Estimates, from a fitted model

ML-estimated band-gap energy [eV]:
ZnCd$_{2}$S$_{3}$ (zinc cadmium sulfide): 2.7
K$_{3}$Er$_{3}$P$_{4}$S$_{16}$: 3.0
La$_{0.96}$Ce$_{0.04}$P$_{3}$O$_{9}$: 7.9
Cs$_{3}$SrTe$_{2.98}$S$_{0.02}$: 2.6
La$_{6}$Al$_{2}$GeS$_{14}$: 2.8
Na$_{5}$Zr$_{0.3}$Hf$_{0.7}$As$_{3}$ (sodium zirconium hafnium arsenide): 1.1
Mn$_{2}$BeNiO$_{4}$ (manganese beryllium nickel oxide): 3.1
RbH$_{2}$(BrO$_{3}$)$_{3}$: 5.2